Machine-learning estimates, not calculations

Task: estimate the ML-hybrid DFT (HSE06) result for Si(C)–Ge(C) in 4H-silicon carbide (remark: shallow levels aren't counted).
Answer: E_CBM - E(1+/0) 2.31 eV

Q: What does surrogate hybrid DFT (HSE06) give for O(i)–Na(Hf) in monoclinic hafnia (remark: shallow levels aren't counted)?
A: The E_CBM - E(0/1-) is 4.5 eV.

Task: estimate the estimated hybrid DFT (HSE06) result for F(i)–P(S) in 2H-molybdenum disulphide (remark: shallow levels aren't counted).
Answer: E_CBM - E(1-/2-) 1.01 eV

Q: What does ML-predicted hybrid DFT (HSE06) give for C on Al's site next to interstitial Mn in α-Al2O3 (space group R-3c) (remark: shallow levels aren't counted)?
A: The E_CBM - E(2+/1+) is 4.36 eV.

Task: estimate the ML-predicted hybrid DFT (HSE06) result for Ti on W's site next to interstitial O in 2H-WSe2 (space group P63/mmc) (remark: shallow levels aren't counted).
Answer: E_CBM - E(0/1-) 1.06 eV

Q: What does surrogate hybrid DFT (HSE06) give for Be(i)–Al(Zr) in ordered Hf0.5Zr0.5O2 (space group Pc) (ordered alloy phase) (remark: shallow levels aren't counted)?
A: The E_CBM - E(1+/1-) is 0.83 eV.

Q: What does surrogate hybrid DFT (HSE06) give for Na on La's site next to Si on La's site in hexagonal La2O3 (space group P-3m1) (remark: shallow levels aren't counted)?
A: The E_CBM - E(1-/3-) is 0.47 eV.

Q: What does surrogate hybrid DFT (HSE06) give for S(O)–Ag(Zr) in monoclinic zirconium dioxide (space group P21/c) (remark: shallow levels aren't counted)?
A: The E_CBM - E(1+/1-) is 2.91 eV.

Task: estimate the surrogate hybrid DFT (HSE06) result for Sc(i)–Zn(Sc) in cubic scandia (remark: shallow levels aren't counted).
Answer: E_CBM - E(1-/2-) 0.07 eV

Task: estimate the estimated hybrid DFT (HSE06) result for Zr(Mg)–Na(Mg) in rock-salt magnesium oxide (remark: shallow levels aren't counted).
Answer: E_CBM - E(1+/0) 1.41 eV

Task: estimate the estimated hybrid DFT (HSE06) result for Zr(Ga)–Te(P) in zinc-blende gallium phosphide (space group F-43m) (remark: shallow levels aren't counted).
Answer: E_CBM - E(1+/0) 0.65 eV

Q: What does ML-estimated hybrid DFT (HSE06) give for Si(Zn)–N(S) in cubic zinc sulphide (remark: shallow levels aren't counted)?
A: The E_CBM - E(1+/1-) is 0.46 eV.